formula  space group  case  functional  remark  result
Ni₂CuSbO₆  P2₁  Cu vacancy diffusion, ion charge: 2, path: the easiest  ML-HSE06 on a learned potential's paths  -  diffusion energy barrier 1.51 eV
Cu₂SrS₄  P2₁/m  -  ML-r2SCAN meta-GGA  -  ε_s 13.0
RuIr₄Y₅  P4/mmm  -  ML-r2SCAN meta-GGA  -  modulus of rigidity 53 GPa
Ga₂NiY₆ (101̄0)  P6̄2m  -  ML-DFT (PBEsol)  -  WF 3.17 eV
Cu₄FeZnGe₂TeSe₇  Pm  -  ML-r2SCAN meta-GGA  -  ε_s 13.7
Pd13Cu3  Amm2  neutral Cu vacancy, Cu-rich  ML-r2SCAN meta-GGA  -  formation energy 1.30 eV
interface of CaₓPb₁₋ₓSnO₃ (x = 0.5) with BaTiO₃ on BaTiO₃(001)  -  -  an ML model of a dielectric-dependent hybrid with spin–orbit coupling  this method failed a lab check  band offset VBM(Ca₀.₅Pb₀.₅SnO₃) − VBM(BaTiO₃) 0.45 eV
glassy Ni₆₆Co₁₈Ba₁₆  -  -  ML-r2SCAN meta-GGA  a learned potential made the glass; the modulus is about 15% above a fully relaxed glass's  Young modulus 60 GPa
NbS₂ICl (001)  P1̄  -  ML-r2SCAN+rVV10  -  IP 5.70 eV
amorphous Ti33La28W24Zr15 oxide  -  -  ML-r2SCAN+rVV10  a learned potential made the glass  Young modulus 83 GPa
Ac₂LaCs₃O₆ (001)  C2/m  -  ML-r2SCAN meta-GGA  -  IP 1.71 eV
amorphous Ti64Si36 oxide  -  -  an ML model of a learned potential  -  mass density ρ_m 3.32 g/cm³
Tl₄AlSc₃Y₆Se₉S₈  Cm  -  ML-r2SCAN+rVV10  -  electron effective mass 1.05 m_e
RbK2InAs2  Cmce  Rb and K on each other's sites, charge: 0  ML-r2SCAN+rVV10  -  formation energy of a close antisite pair 0.15 eV
CoY₃O₆  Cmc2₁  point defect V_O  ML-r2SCAN with HSE06 band edges  further charges may be stable  transition level ε(1+/0) measured from the VBM 2.74 eV
ZnCuAgSiN₄ (102)  Pc  -  ML-RPBE  -  DFT-RPBE CO adsorption energy -1.08 eV
SnPd₈As₂  P1̄  -  ML-r2SCAN meta-GGA  -  Drude plasma energy ħΩ_p 3.91 eV
Sc₂Sr₃O₆  I4/mmm  point defect Cl_O  ML-r2SCAN with HSE06 band edges  further charges may be stable  transition level ε(1+/0) measured from the VBM 3.32 eV
SrSeO₃  P2₁/m  point defect N_O  ML-HSE06 hybrid DFT  further charges may be stable  transition level ε(1+/0) measured from the VBM 1.64 eV
VZnNaO₄  I4̄  -  ML-r2SCAN meta-GGA  -  electronic dielectric constant 3.02
Pt2Si on SiGe(001)  -  -  ML-r2SCAN with HSE06 band edges  this method failed a lab check  n-type Schottky barrier height 0.81 eV
Fe₂Sc₃Si₃  Cmcm  pair of Fe_Si and Si_Fe antisite defects, charge: 0  ML-r2SCAN meta-GGA  -  formation energy of a close antisite pair 1.95 eV
K4Pr2TeSe2O4  P2  -  ML-r2SCAN meta-GGA  -  modulus of rigidity 18.8 GPa
Pd₈NiB (711)  C2/m  -  ML-r2SCAN meta-GGA  -  γ_surf 1.58 J m-2